Predictions of a model fitted to DFT for known or invented materials (not simulated directly)

Crystal	Theory	Remark	Ideal work of separation (W_sep) [J/m²]
BaS(100) [Fm-3m] on a TaN(11-20) [P-62m] substrate	ML-r²SCAN+rVV10	this method failed a lab check	0.6
Cd2GeAs4(100) [Pnma] on a Sb2Te3(0001) [R-3m] substrate	ML-r²SCAN+rVV10	this method failed a lab check	0.3
BaF2(110) [Fm-3m] on a LaAlO3(110) [Pm-3m] substrate	ML-r²SCAN+rVV10	this method failed a lab check	0.9
Im-3m Li(100) on Pnma Sr3SiO(100)	ML-r²SCAN+rVV10	this method failed a lab check	0.8
NaHF2(11-20) [R-3m] on a RbSmS2(0001) [R-3m] substrate	ML-r²SCAN+rVV10	this method failed a lab check	0.3
Ni2Si(001) [Pnma] on a TiSi2(111) [Fddd] substrate	ML-r²SCAN+rVV10	this method failed a lab check	3.4
LaRh2(111) [Fd-3m] on a SrAl4O7(100) [C2/c] substrate	ML-r²SCAN+rVV10	this method failed a lab check	1.8
I4/mmm TaNi2(001) on P31c Si3N4(10-10)	ML-r²SCAN+rVV10	this method failed a lab check	3.1
LiF(100) [Fm-3m] on a BiOF(001) [P4/nmm] substrate	ML-r²SCAN+rVV10	this method failed a lab check	0.4
I-43m Ca4Al6O13(100) on I4/mcm Ta5Si3(110)	ML-r²SCAN+rVV10	this method failed a lab check	1.9
InSe(0001) [R3m] on a MnAl(001) [P4/mmm] substrate	ML-r²SCAN+rVV10	this method failed a lab check	1.5
Fm-3m Mg2Sn(111) on P-3m1 BaMg2Sb2(0001)	ML-r²SCAN+rVV10	this method failed a lab check	0.9
Fm-3m NaCl(100) on C2/c SrGa4O7(100)	ML-r²SCAN+rVV10	this method failed a lab check	0.9
SiO2(10-10) [P3221] on an Y2BiO2(103) [I4/mmm] substrate, coincidence cell 2	ML-r²SCAN+rVV10	this method failed a lab check	2.5
SrF2(110) [Fm-3m] on an InSiTe3(0001) [P-31m] substrate	ML-r²SCAN+rVV10	this method failed a lab check	0.3
RuAl(100) [Pm-3m] on a SrHg(100) [Pm-3m] substrate	ML-r²SCAN+rVV10	this method failed a lab check	3.2
PbI2(0001) [P63mc] [4H polytype] on a 6H SiC(0001)B substrate	ML-r²SCAN+rVV10	this method failed a lab check	0.4
Ta2Se(001) [P4/nmm] on a ZrO2(110) [Fm-3m] substrate	ML-r²SCAN+rVV10	this method failed a lab check	0.6
Fd-3m MgAl2O4(110) on P63/mmc NiAs(10-10)	ML-r²SCAN+rVV10	this method failed a lab check	0.9
Ni(111) [Fm-3m] on a PtSe2(0001) [P-3m1] substrate	ML-r²SCAN+rVV10	this method failed a lab check	1.6
GaN(0001)A [P63mc] on an InGaO3(0001) [P63/mmc] substrate	ML-r²SCAN+rVV10	this method failed a lab check	2.7
Pmmn Ag3Sn(001) on Fm-3m TaN(100), fit 2	ML-r²SCAN+rVV10	this method failed a lab check	1.4
Cu3Sn(100) [Pmmn] on a PbSe(100) [Fm-3m] substrate, coincidence cell 3	ML-r²SCAN+rVV10	this method failed a lab check	0.7
Ni2Si(100) [Pnma] on a SiO2(10-10) [P3221] substrate	ML-r²SCAN+rVV10	this method failed a lab check	2.5